According to ML-r²SCAN+rVV10 with HSE06 band edges, P21/m Y2S3(10-1) on P-4m2 InGaSb2(001) [zincblende (100)] has a valence offset (film less substrate) of -1.9 eV.

According to ML-r²SCAN+rVV10 with HSE06 band edges, a cubic C (110)/BaSnF6 (10-10) heterostructure has a valence offset (film less substrate) of 4.3 eV.

At the ML-r²SCAN+rVV10 with HSE06 band edges level, Cmce P(010) on Fm-3m ZrO2(111), fit 2 shows a valence offset (film less substrate) of 3.3 eV.

At the ML-r²SCAN+rVV10 with HSE06 band edges level, P-3m1 Ge2Sb2Te5(0001) on Fm-3m SnTe(100) shows a valence offset (film less substrate) of -0.5 eV.